# Surrogate-model predictions for materials that may not exist

Task: estimate the ML-r2SCAN and r2SCAN+rVV10 result for K₂Zn₃Sn₂Se₂S₆ (C2/c, no. 15).
Answer: largest ωLO among the polar modes 381 cm-1

Task: estimate the ML-DFT-r2SCAN result for YBiOSe₂ (P4/nmm, no. 129).
Answer: mass density 6.66 g/cm3

Task: estimate the ML-DFT-r2SCAN result for Gd₃O₃(AsO₄) (R3m, no. 160) (T = 300 K).
Answer: lattice thermal conductivity including grain-boundary scattering (100 nm grains) 1.95 W/(m K)

Task: estimate the ML-DFT-HSE06 result for ordered Sr₀.₅Ca₀.₅BiF₅ (C2, no. 5).
Answer: below-bandgap Fresnel reflectance 0.0570